# Output of a DFT surrogate for possibly hypothetical materials (not simulated directly)

When tetragonal InCoSe2F2 in I4mm is calculated with ML-r²SCAN+rVV10, the electron band mass is 1.0 m_e.
When NaPuBa2Cl8 in P-1 is calculated with ML-r²SCAN+rVV10, the electron band mass is 31 m_e.